Learned estimates of DFT results for possibly hypothetical materials.

[ML-r²SCAN with hybrid band edges] Al0.8Ta0.2O1.03N0.44 on a Si3Ge substrate (remark: a learned potential made the glass; this method failed a lab check): electron barrier = 1.2 eV
[ML-r²SCAN+rVV10] Al4CO4(010) grown on ZrGe2(021) (remark: this method failed a lab check): work of separation = 1.1 J/m²
[ML-r²SCAN+rVV10 with HSE06 band edges] Sb2Te3 monolayer/Pt3Sn(111) interface (remark: this method failed a lab check): electron barrier = 0.0 eV
[ML-r²SCAN+rVV10] Sc8AlVC7 (P-43m), (100) surface: work function = 3.5 eV
[ML-r²SCAN+rVV10 with HSE06 band edges] Ti(0001)/Ca2AsI(0001) (remark: this method failed a lab check): electron barrier = 0.9 eV
[ML-r²SCAN+rVV10] amorphous As27Zn25Te48 (remark: a learned potential made the glass): density = 5.3 g/cm³
[ML-r2SCAN] KF (F-43m): electronic permittivity by r2SCAN = 1.9
[ML-HSEsol] CaCdSe2 (Pna21): electronic permittivity = 4.6
[ML-r2SCAN] crystalline W3ScN4 on HfO2, with 2 O/nm² at the interface (remark: a learned potential made the glass; this method failed a lab check): effective work function = 4.1 eV
[ML-HSE06 on a learned potential's paths] MgMnGa2 (Pna21), interstitial magnesium (Mg_i) diffusion, path: the easiest: migration barrier = 0.2 eV
[ML-r²SCAN+rVV10 with HSE06 band edges] Mo3Ga(100)/SnO2(100) (remark: this method failed a lab check): electron barrier = -0.4 eV
[ML-r2SCAN] amorphous Nb66Rh34 (remark: a learned potential made the glass): formation energy = -0.1 eV/atom